Approximate values: calculated results with some random noise added.

The approximate HSE number for the (1+/0) charge transition level below the CBM of a V_O-Ca_Y pair in bixbyite Y2O3 is 1.83 eV.
At the approximate HSE level, the (1-/2-) charge transition level below the CBM for a Ti_Zr-Si_Zr pair in monoclinic ZrO2 (P2_1/c, No. 14) (remark: some electrons of Si_Zr–Ti_Zr(-2) may be the host's own) is 0.4 eV.
Turning to a N_O-Mg_Hf pair in HfO2 (Pca2_1, No. 29) (remark: the host may rearrange around Mg_Hf–N_O(0); Mg_Hf–N_O(-1) has rearranged away from the named sites; the host may rearrange around Mg_Hf–N_O(-1)), the approximate HSE (0/1-) charge transition level below the CBM amounts to 3.46 eV.
Question: For B on C's site next to a vacancy of C in 4H-SiC (P63mc), what is the (1+/0) charge transition level below the CBM in approximate HSE? Answer: 1.1 eV.
In the approximate HSE description of a vacancy of Si next to interstitial H in Si2N2O (Cmc21) (remark: the host may rearrange around v_Si–H_i(-1)), the (1-/2-) charge transition level below the CBM is 3.58 eV.
Property: (0/1-) charge transition level below the CBM; system: a Sr_La-Hf_La pair in hexagonal La2O3 (P-3m1, No. 164); approximate HSE value: 0.7 eV.
We report the approximate HSE (0/1-) charge transition level below the CBM for F on O's site next to F on O's site in monoclinic ZrO2 (P21/c) (remark: at or just beyond a band edge in HSE06) as about -0.08 eV.
Based on approximate HSE, the (0/3-) charge transition level below the CBM for a V_Si-P_Si pair in HfSiO4 (I4_1/amd, No. 141) (remark: P_Si–v_Si(-3) may not be converged; P_Si–v_Si can rearrange into a lower defect) is estimated at about 4.6 eV.
Note on a Mg_Hf-Al_Hf pair in HfZrO4 (Pc, No. 7, ordered alloy structure) (remark: the host may rearrange around Al_Hf–Mg_Hf(-1)): (1-/3-) charge transition level below the CBM with approximate HSE is about 3.27 eV.
The entry for a V_Mg-Al_Mg pair in MgO (Fm-3m, No. 225) records the approximate HSE (2+/1+) charge transition level below the CBM as 6.7 eV.
